AcNiGe (I41md); ML-r²SCAN; intraband plasma frequency 2.8 eV
amorphous Zn78K12Ba10 oxide; ML-r2SCAN+rVV10 (remark: a learned potential made the glass); E 64 GPa